According to ML-r²SCAN+U+rVV10, the (011) face of Ba3Sr5MnTi7O24 [No. 14] has an ionization energy of 5.49 eV.

According to ML-r²SCAN, the (210) face of Y2HfO5 [No. 62] has an ionization energy of 6.37 eV.

According to ML-r²SCAN, the (010) face of CsSrPO4 [No. 11] has an ionization energy of 5.23 eV.

At the ML-r²SCAN level, the (131) surface of Bi2WO6 [Pca21] shows an ionization energy of 6.74 eV.

At the ML-r²SCAN level, the (100) face of BiPS [No. 198] shows an ionization energy of 4.87 eV.

According to ML-r²SCAN, the (110) face of ZrGe2N4 [No. 91] has an ionization energy of 5.06 eV.

According to ML-r²SCAN, the (10-1) face of In4SnO8 [No. 12] has an ionization energy of 6.56 eV.

At the ML-r²SCAN level, the (10-14) face of KNdO2 [No. 166] (remark: 4f levels left out) shows an ionization energy of 3.90 eV.

According to ML-r²SCAN, the (0001) face of YAu3O6 [No. 164] has an ionization energy of 6.91 eV.

At the ML-r²SCAN+rVV10 level, the (20-1) face of FrTl3Se2 [No. 12] shows an ionization energy of 3.47 eV.

According to ML-r²SCAN, the (01-12) surface of Cd3Sc4O9 [R-3m] has an ionization energy of 5.51 eV.

At the ML-r²SCAN level, the (10-2) surface of Ca2O(SO4) [P21/c] shows an ionization energy of 5.79 eV.

According to ML-r²SCAN+rVV10, the (130) face of Sr5As2S2 [No. 63] has an ionization energy of 3.16 eV.

At the ML-r²SCAN+rVV10 level, the (0001) surface of MgGa2Se4 [R-3m] shows an ionization energy of 5.25 eV.

According to ML-r²SCAN+rVV10, the (001) face of ordered K0.25Rb0.75LiZnTe2 [No. 2] has an ionization energy of 3.24 eV.

According to ML-r²SCAN+D4, the (101) face of Bi3In4S10 [No. 14] has an ionization energy of 5.44 eV.